1. LaIn3O6 in P212121: ML-DFT (r2SCAN) effective mass of electrons 0.29 m_0